Surrogate-model predictions

{"compound": "polar orthorhombic hafnia", "space_group": "Pca2₁", "system": "nitrogen-for-oxygen substitution neighboring a lutetium-for-hafnium substitution", "method": "surrogate HSE06", "remark": "shallow levels aren't counted", "transition level above valence band (+2/+1) [eV]": 1.79}
{"compound": "hexagonal silicon carbide (SiC)", "space_group": "P6₃mc", "system": "vacancy-assisted diffusion of substitutional nitrogen on carbon sites, 4H, 1+ charge state", "method": "ML-estimated r2SCAN", "migration barrier [eV]": 4.42}
{"compound": "diamond cubic Si", "space_group": "Fd-3m", "system": "Mg on Si's site next to interstitial Cl", "method": "ML-HSE06", "binding energy (positive if they attract) (Mg_Si(0) + Cl_i(+1) → Mg_Si–Cl_i(+1)) [eV]": 1.53}